Machine-learning estimates, not calculations

## ZrSi(001) grown on ScPdSb(110)
ML-r2SCAN+rVV10 results
remark: this method failed a lab check: work of separation
work of separation: 2.04 J/m²

## Pt₂Te₃(0001) grown on ZrTe₅(010)
ML-r2SCAN+rVV10 results
work of separation: 0.26 J/m²

## Pnma HfSi(210) on P4/nmm HfSiS(001)
ML-r2SCAN+rVV10 results
work of separation: 1.04 J/m²

## Ta(110) grown on SrNiF₆(112̄0)
ML-r2SCAN+rVV10 results
remark: this method failed a lab check: work of separation
work of separation: 5.16 J/m²

## Fm-3m YH2(111) on P6/mmm NdGa2(0001)
ML-r2SCAN+rVV10 results
work of separation: 1.64 J/m²

## In(110) grown on SrGd₂O₄(001)
ML-r2SCAN+rVV10 results
remark: this method failed a lab check: work of separation
work of separation: 0.77 J/m²

## Ba₃P₄(010) grown on BaO(100)
ML-r2SCAN+rVV10 results
work of separation: 0.49 J/m²

## BeS(111)B grown on HfSiO₄(100)
ML-r2SCAN+rVV10 results
work of separation: 1.19 J/m²

## Fe(110) on top of W₅Si₃(101) (W5Si3 type)
ML-r2SCAN+rVV10 results
remark: this method has passed no lab check, and failed one on pairs that react
work of separation: 4.61 J/m²

## Hf₃Al₃C₅(0001) grown on V₃Ge(111)
ML-r2SCAN+rVV10 results
work of separation: 3.86 J/m²

## Fm-3m NdTe(100) on I4/mmm Pa(101)
ML-r2SCAN+rVV10 results
work of separation: 1.85 J/m²

## CaF₂(111) grown on monoclinic BiVO₄(111̄)
ML-r2SCAN+rVV10 results
work of separation: 0.45 J/m²

## AlB2-type YSi₂(101̄0) grown on CdBr₂(0001) [4H polytype]
ML-r2SCAN+rVV10 results
remark: this method failed a lab check: work of separation
work of separation: 0.25 J/m²

## Ag(110) grown on SrSe(100)
ML-r2SCAN+rVV10 results
remark: this method failed a lab check: work of separation
work of separation: 0.74 J/m²

## Pnma TiSi(110) on R-3m RbLuO2(10-14)
ML-r2SCAN+rVV10 results
remark: this method failed a lab check: work of separation
work of separation: 1.23 J/m²

## fcc Co(100) grown on CoAsS(010)
ML-r2SCAN+rVV10 results
remark: this method failed a lab check: work of separation
work of separation: 2.48 J/m²

## Hf₂Si(101) grown on CuAl(112̄)
ML-r2SCAN+rVV10 results
work of separation: 3.53 J/m²

## PtSi(101) grown on YB₄(100)
ML-r2SCAN+rVV10 results
work of separation: 2.97 J/m²

## Fm-3m Ir(100) on Pbam Ru5Si3(010)
ML-r2SCAN+rVV10 results
work of separation: 5.43 J/m²

## CdCl₂(0001) grown on hexagonal GaN(0001)A
ML-r2SCAN+rVV10 results
work of separation: 0.46 J/m²

## TiH₂(112) grown on ZrB₁₂(100)
ML-r2SCAN+rVV10 results
work of separation: 3.11 J/m²

## Al₅C₃N(0001) grown on Ta₃N₅(110)
ML-r2SCAN+rVV10 results
work of separation: 1.63 J/m²

## Ag(110) grown on Nb₂C(201)
ML-r2SCAN+rVV10 results
work of separation: 2.62 J/m²

## Sc₅Ge₃(0001) grown on Co₂FeAl(111)
ML-r2SCAN+rVV10 results
work of separation: 3.57 J/m²